* C₁₀H₁₁NOS in P1̄: ML-r²SCAN+rVV10 effective mass of electrons 4.9 m0
* AgMg₂Ni₃ in R3̄m: ML-r²SCAN estimated energy gap 0.00 eV
* Ba3Ti on amorphous SiO2: ML-r²SCAN (remark: a learned potential made the glass) unrelaxed W_ad 3.00 J/m2
* Ag(In) alloy at 700 K: ML-r²SCAN Gibbs energy of GB segregation -0.12 eV
* Co in Fm-3m, dilute Te solute: ML-r²SCAN solution energy relative to the elemental solute 1.35 eV
* Hf2N2S in P-3m1, F on S's site: ML-HSE (remark: further charges may be stable) donor level (+/0) above E_v 1.76 eV
* GeHfZn₂ in P4/mmm, (101) facet: ML-RPBE RPBE ΔE_ads(*O) -1.35 eV
* CsF(100)/Fe₂O₃(0001) stack: ML-r²SCAN+rVV10 with HSE06 band edges band offset VBM(CsF) − VBM(Fe₂O₃) -2.25 eV
* Ru(0001) in contact with Ca-terminated CaSnO₃(010): ML-r²SCAN+rVV10 with HSE06 band edges E_c − E_F at the interface 0.60 eV
* Au₅IrPdRh₅ in P6̄2m: ML-r²SCAN elastic shear modulus 54 GPa
* Mg6Zn9Cd3Cu2P40 in R-3m: ML-r²SCAN+rVV10 m_h 0.76 m0
* O₂Sn in P4₂/mnm, substitutional In impurity at the Sn site: ML-HSE (remark: further charges may be stable) donor level (+/0) above E_v 0.13 eV
* LaPt₂Si₂Y in P3̄m1, neutral Y-site vacancy, Y-rich: ML-r²SCAN formation energy 4.51 eV
* La₂₈S₁₅Sc₆Se₉Si₇ in Cmcm: ML-r²SCAN formation energy per atom -1.91 eV/atom
* Hf2NbNi2Pd2P4 in P-3m1: ML-r²SCAN bare plasma frequency ω_pl 2.67 eV
* crystalline Co3Zr on amorphous ZrO2: ML-r²SCAN (remark: a learned potential made the glass) unrelaxed W_ad 3.45 J/m2
* Sc2HfNb6 in R3m: ML-r²SCAN+rVV10 elastic shear modulus 26.0 GPa
* Ba₂CaS₂Te in P1̄: ML-r²SCAN+rVV10 m_h 0.87 m0
* orthorhombic Cu₃S₄Sn, Cu diffusion via vacancies, ion charge: 1, path: the easiest: ML-r²SCAN on a learned potential's paths diffusion energy barrier 0.86 eV
* HgKTe₃Y in P1̄, at 300 K: ML-r²SCAN+rVV10 isotope-pure lattice thermal conductivity (LTC) 0.65 W/(m·K)
* C₆Na₄Pd₃Rb₂ in C222₁, temperature: 300: ML-r²SCAN κ_L (avg., isotopically pure, 300 K, r2SCAN-BTE) 2.31 W/(m·K)
* Pt(111) in contact with W₂B(101): ML-r²SCAN+rVV10 (remark: this method failed a lab check) ideal work of separation (W_sep) 5.24 J/m2
* amorphous Mg45Al40Sb15 oxide: ML-r²SCAN (remark: a learned potential made the glass) estimated band gap E_g including band-tail states 3.34 eV
* Re(0001) on NbB(111) (CrB structure): ML-r²SCAN+rVV10 (remark: this method failed a lab check) ideal work of separation (W_sep) 5.08 J/m2